Estimates for ideal, clean interfaces

{"formula": "I4_1/amd tin(110)/I4/mmm Ba2ZnN2(101)", "xc": "estimated r²SCAN+rVV10", "remark": "this method failed a lab check: work of separation", "work of separation [J/m²]": 0.62}
{"formula": "Im-3m sodium(100)/Imma zinc orthostannate (100) [spinel (110)]", "xc": "estimated r²SCAN+rVV10", "remark": "this method failed a lab check: work of separation", "work of separation [J/m²]": 2.03}
{"formula": "Fm-3m PtIn2(111)/P-3m1 CaMg2Sb2(0001)", "xc": "estimated r²SCAN+rVV10", "remark": "this method failed a lab check: work of separation", "work of separation [J/m²]": 1.49}
{"formula": "Pm-3m nickel monoaluminide (110)/Pm-3m barium stannate (110)", "xc": "estimated r²SCAN+rVV10", "remark": "this method failed a lab check: work of separation", "work of separation [J/m²]": 1.95}